Calculated results with some random noise added

Within approximate HSE06, the 1NN complex of O substituting for C with C substituting for Si in 4H-SiC (space group P63mc) is found to have a binding energy (positive if they attract) (C_Si(0) + O_C(+1) → C_Si–O_C(+1)) of 2.43 eV.

Within approximate HSE06, the Hf_Al-H_i pair in θ-Al2O3 is found to have a fixed-charge binding energy (q = 0) of 1.1 eV.

Within approximate r2SCAN, Sn_int carrying total charge +4 in LaAlO3 (rhombohedral) (remark: In r2SCAN a form with the displaced host atom further from the guest, or the host further rearranged, lies up to 0.5 eV below the lowest compact form) is found to have a long-range migration barrier (in all three dimensions) of 2.63 eV.

Na on Mg's site in rock-salt MgO was studied in approximate HSE06, where its E(0/-1) − E_VBM equals 0.45 eV.

Within approximate HSE06, the Al_Sn-Sb_Sn pair in rutile SnO2 is found to have an equilibrium binding energy at mid-gap of 0.75 eV.

A nearest-neighbor pair of a sulfur vacancy and rhenium replacing a molybdenum atom in bulk 2H-MoS2 was studied in approximate HSE06 (remark: the donor level of Re_Mo is probably too deep), where its binding energy of the neutral pair equals 1.42 eV.

Within approximate HSE06, O on As's site next to interstitial H in zinc-blende GaAs (space group F-43m) is found to have a ε(+2/0) − E_V of 0.42 eV.

Within approximate HSE06, N on O's site in wurtzite ZnO (space group P63mc) (remark: the host may rearrange around N_O(+3)) is found to have a +3/0 level, VBM-referenced of 0.62 eV.

Within approximate HSE06, the Sn vacancy with an empty Sn lattice site as its nearest neighbour in alpha-SnO (space group P4/nmm) (remark: v_Sn–v_Sn(-4) may not be converged) is found to have a binding energy (positive if they attract) (Fermi level at the conduction band's bottom) of -0.64 eV.

Within approximate r2SCAN, mobile interstitial F, q = -1 in GeO2 (space group P3121) (α-quartz) is found to have an activation energy for migration (along [0 0 1]) of 0.31 eV.

A complex of calcium in place of one gallium atom and an extra, interstitial fluorine atom in wurtzite GaN was studied in approximate HSE06 (remark: Ca_Ga–F_i can rearrange into a lower defect; F_i can rearrange into a lower defect), where its binding energy at E_F = mid-gap equals 0.22 eV.

The Si-on-B substitution and Si on the B sublattice side by side in cubic BAs (space group F-43m) was studied in approximate HSE06, where its transition level above valence band (+1/0) equals 1.24 eV.

Within approximate HSE06, a H atom at an interstitial site beside substitutional O on the N sublattice in BN (space group F-43m) is found to have a pair binding energy at total charge 0 of 2.19 eV.

Within approximate HSE06, Hf_Ga with a neighbouring V_Ga in the -2 charge state in GaP (space group F-43m) (zinc-blende) is found to have a migration enthalpy (in all three dimensions) of 2.12 eV.

A silicon interstitial beside a Zn_Si substitution in silicon was studied in approximate HSE06 (remark: Zn_Si–Si_i(0) has rearranged away from the named sites), where its binding energy with pair and constituents neutral equals 4.33 eV.

The N_O-V_O pair in charge state +1 in HfO2 (monoclinic) was studied in approximate r2SCAN, where its energy barrier for diffusion (excluding formation) (along [1 -1 0]) equals 2.39 eV.

The nearest-neighbour pair of substitutional Hf on the Si site and C substituting for O in alpha-quartz SiO2 was studied in approximate HSE06 (remark: C_O–Hf_Si(+3) has rearranged away from the named sites; C_O–Hf_Si(+3) may not be converged; the host may rearrange around C_O–Hf_Si(+3)), where its charge-conserving binding energy for C_O(+2) + Hf_Si(0) + h⁺ → C_O–Hf_Si(+3) equals 1.9 eV.

The Hf_Zr-Ta_Zr complex in monoclinic ZrO2 was studied in approximate HSE06, where its binding energy (positive if they attract) (Hf_Zr(0) + Ta_Zr(+1) → Hf_Zr–Ta_Zr(+1)) equals -0.52 eV.

A V_O vacancy beside a F atom occupying an O site in bixbyite Sc2O3 was studied in approximate HSE06, where its complex binding energy, F_O(+1) + v_O(+2) → F_O–v_O(+3) equals -0.6 eV.

Within approximate r2SCAN, Zn migration by the interstitial mechanism in YF3 (space group Pnma) (orthorhombic, charge 0) is found to have an energy barrier for diffusion (excluding formation) (along [0 1 0]) of 0.69 eV.

A single Si vacancy immediately neighbouring a vacancy on the N sublattice in orthorhombic Si2N2O was studied in approximate HSE06 (remark: v_N–v_Si can rearrange into a lower defect), where its +1/0 thermodynamic level (from VBM) equals 1.23 eV.

Within approximate HSE06, a nearest-neighbor pair of Hf at a Si site and B replacing a Si atom in β-Si3N4 is found to have an energy gain upon B_Si(-1) + Hf_Si(0) → B_Si–Hf_Si(-1) of 0.43 eV.

In substituting for Ge next to a vacancy on the Ge site in germanium was studied in approximate HSE06, where its E(0/-1) − E_VBM equals -0.25 eV.

Within approximate HSE06, substitutional Y on the Zr site as a nearest neighbour of substitutional Al on the Si site in ZrSiO4 (space group I41/amd) is found to have a binding energy (attraction positive) for Al_Si(-1) + Y_Zr(-1) → Al_Si–Y_Zr(-2) of -0.45 eV.